Machine-learning estimates, not calculations

monoclinic HfO2, nearest-neighbour configuration of the P_Hf substitutional defect and Ca on the Hf sublattice / ML-estimated HSE06 / charge-neutral pair binding energy: 3.81 eV
orthorhombic Si2N2O, S_O substitutional defect paired with Zr at a site normally held by Si at nearest-neighbour distance / ML-estimated HSE06 / binding energy of the 0 complex: 0.31 eV
SiGe (F-43m), Mn migration by the interstitial mechanism, ordered zinc-blende, charge +2 / ML-predicted HSE06 / migration barrier: 0.79 eV
InGaZnO4 (P2/m), nearest-neighbor pair of silicon at a zinc site and calcium at an indium site, an ordered alloy / ML-estimated HSE06 / binding energy (Fermi level at the conduction band's bottom): 0.73 eV
4H-SiC, complex of Al substituting for C and Sc substituting for C / ML-predicted HSE06 / energy lowering upon pairing, Al_C(+1) + Sc_C(+1) → Al_C–Sc_C(+2): 1.37 eV
zinc-blende GaSb, C_Ga with a neighbouring V_Ga carrying total charge 0 / surrogate r2SCAN / migration barrier: 2.27 eV
silicon, Ag on the Si site paired with a Co atom at an interstitial site / surrogate HSE06 (remark: shallow levels aren't counted) / thermodynamic 0/-1 level above the valence band: 0.8 eV
ZrO2 (P42/nmc), S migration by the interstitial mechanism, tetragonal, charge -2 / ML-predicted r2SCAN / rate-limiting migration barrier: 1.19 eV
germanium, interstitial Ti carrying total charge 0 / ML-r2SCAN / activation energy for migration: 1.2 eV
GeO2, Mn in interstitial configuration in the +2 charge state, rutile / estimated HSE06 / migration enthalpy: 0.51 eV
alpha-quartz SiO2 (P3221), P_Si substitution next to an extra, interstitial K atom / ML-estimated HSE06 (remark: shallow levels aren't counted) / thermodynamic charge transition level (+2/0) from the valence band: 4.36 eV
BAs (F-43m), +2 state of Cr_i, zinc-blende / ML-predicted r2SCAN / kinetic barrier to long-range diffusion: 2.12 eV
bulk 2H-MoS2, first-neighbour pair formed by the Li_Mo substitutional defect and one Al atom in place of a host Mo atom / surrogate HSE06 (remark: shallow levels aren't counted) / thermodynamic 0/-1 level above the valence band: 0.11 eV
hexagonal La2O3, nearest-neighbor pair of Re substituting for La and substitutional Cd on the La sublattice / ML-estimated HSE06 (remark: shallow levels aren't counted) / thermodynamic charge transition level (-4/-5) from the valence band: 5.17 eV
corundum (Al2O3), Cd on Al's site next to S on O's site / estimated HSE06 / binding energy (positive if they attract) (Cd_Al(+1) + S_O(+4) → Cd_Al–S_O(+5)): 2.23 eV
hafnon, HfSiO4, Sc on Si's site next to interstitial C / estimated HSE06 / binding energy (positive if they attract) (Sc_Si(-1) + C_i(-1) → Sc_Si–C_i(-2)): 0.18 eV